Estimated by a model fitted to DFT

Crystal, Theory, Remark, Work of separation [J/m²]
orthorhombic zirconium disilicide (010)/tetragonal dimolybdenum boride (101) interface, surrogate r²SCAN+rVV10, -, 4.76
hexagonal tantalum disilicide (0001)/monoclinic CuAl(10-1) interface, surrogate r²SCAN+rVV10, -, 3.16
Fm-3m Pd(110) on Fm-3m LiH(100), surrogate r²SCAN+rVV10, this method failed a lab check: work of separation, 1.96
P63/mmc VP(10-10) on F-43m TmNiSb(100), surrogate r²SCAN+rVV10, this method failed a lab check: work of separation, 2.48
cubic ThRh3(100)/tetragonal molybdenum disilicide (101) interface, surrogate r²SCAN+rVV10, -, 5.21
orthorhombic dicalcium germanide (100)/silicon carbide (110) (F-43m) interface, surrogate r²SCAN+rVV10, -, 1.56
RuAl(110) on LaPO4(010) (monazite structure), surrogate r²SCAN+rVV10, this method failed a lab check: a work of adhesion's change between two substrates, 0.71
tetragonal Nb5Te4(110)/orthorhombic yttrium orthoaluminate (001) interface, surrogate r²SCAN+rVV10, this method failed a lab check: work of separation, 0.69
tetragonal titanium trialuminide (112)/cubic nickel(111) interface, surrogate r²SCAN+rVV10, -, 4.27
F-43m InP(100) on P-43n Ag3PO4(100), surrogate r²SCAN+rVV10, -, 1.48
hexagonal Hf5Ge3(10-10)/orthorhombic Bi2Al4O9(010) interface, surrogate r²SCAN+rVV10, this method failed a lab check: work of separation, 2.86
cubic PtAl(111)/cubic Ti3InN(111) interface, surrogate r²SCAN+rVV10, -, 3.8
tetragonal tungsten disilicide (101)/hexagonal strontium(0001) interface, surrogate r²SCAN+rVV10, -, 2.28
iridium(111)–layered boron nitride-structured boron nitride (0001) interface, surrogate r²SCAN+rVV10, this method failed its lab check, 0.44
cubic Ti3AlC(100)/tetragonal dihafnium silicide (001) interface, surrogate r²SCAN+rVV10, -, 4.11
tetragonal zirconia(101)/trigonal Ge2As2Te5(0001) interface, surrogate r²SCAN+rVV10, -, 0.33
cubic thallium bromide (110)/cubic cadmium telluride (110) interface, surrogate r²SCAN+rVV10, -, 0.27
tetragonal Ir3Si(001)/rhombohedral PtCoO2(0001) interface, surrogate r²SCAN+rVV10, -, 5.76
Pm-3n Mo3Si(100) on P63/mmc Pt2Si3(0001), surrogate r²SCAN+rVV10, -, 3.95
hexagonal osmium(0001)/cubic copper niobium sulfide (110) interface, surrogate r²SCAN+rVV10, this method failed a lab check: work of separation, 1.66
tetragonal RbAgO(110)/rhombohedral potassium lanthanum sulfide (0001) interface, surrogate r²SCAN+rVV10, -, 0.4
cubic Co2MnGe(110)/tetragonal AlInP2(100) [zincblende (110)] interface, surrogate r²SCAN+rVV10, this method failed a lab check: work of separation, 2.52
tungsten(110) (Im-3m)/monoclinic Co2Al9(101) interface, surrogate r²SCAN+rVV10, -, 4.28
cubic cobalt(111)/hexagonal BaAg5(0001) interface, surrogate r²SCAN+rVV10, -, 2.39